According to ML-DFT-PBEsol, tetragonal Mg4Ge2Mo3N6 (P4/mbm, tetragonal) has a K0 of 186 GPa.
At the ML-r2SCAN with HSE06 band edges level, a ruthenium aluminide/c-BN(110) Schottky contact (remark: this method failed a lab check) shows an Ec − EF at the interface of 3.04 eV.